Surrogate-model predictions

{"formula": "polar orthorhombic hafnia", "sg": "Pca21", "case": "Cu interstitial next to the vanadium interstitial", "xc": "estimated DFT-HSE06", "binding energy (positive if they attract) (Cu_i(+1) + vanadium_i(+2) → Cu_i–vanadium_i(+3)) [eV]": -0.03}
{"formula": "3C-silicon carbide", "sg": "F-43m", "case": "substitutional N on the C site next to the Cl interstitial", "xc": "estimated DFT-HSE06", "binding energy (positive if they attract) (N_C(+1) + Cl_i(+1) → N_C–Cl_i(+2)) [eV]": -0.29}